compound; theory; remark; Schottky barrier Φn [eV]
film of Eu on GaN(10-10); ML-r2SCAN with HSE06 band edges; this method failed a lab check; 0.98
ZrNi2Si2 on 4H-SiC(000-1); ML-r2SCAN with HSE06 band edges; this method failed a lab check; 2.04
CoIn3 on Si(111); ML-r2SCAN with HSE06 band edges; this method failed a lab check; 0.59
film of NiZn on Ge(110); ML-r2SCAN with HSE06 band edges; this method failed a lab check; 0.50
film of ScRh3 on ZnO(10-10); ML-r2SCAN with HSE06 band edges; this method failed a lab check; -0.28
film of YB12 on β-Ga2O3(010); ML-r2SCAN with HSE06 band edges; this method failed a lab check; 0.24
film of MgRh on c-BN(001); ML-r2SCAN with HSE06 band edges; this method failed a lab check; 3.47
film of ScAg4 on diamond(110); ML-r2SCAN with HSE06 band edges; this method failed a lab check; 4.18
film of TiNi2Ga on InGaAs2(001); ML-r2SCAN with HSE06 band edges; this method failed a lab check; -0.20
film of RhTe on 4H-SiC(000-1); ML-r2SCAN with HSE06 band edges; this method failed a lab check; 1.47
film of Mo5Si3 on InAlAs2(001); ML-r2SCAN with HSE06 band edges; this method failed a lab check; 0.59
film of MgAu on GaN(0001); ML-r2SCAN with HSE06 band edges; this method failed a lab check; 1.28
film of PdSn on ZnTe(110); ML-r2SCAN with HSE06 band edges; this method failed a lab check; 1.22
TiCr2 on diamond(110); ML-r2SCAN with HSE06 band edges; this method failed a lab check; 4.22
film of ScP on CdTe(110); ML-r2SCAN with HSE06 band edges; this method failed a lab check; 0.27
film of AuSn on CdS(0001); ML-r2SCAN with HSE06 band edges; this method failed a lab check; 0.31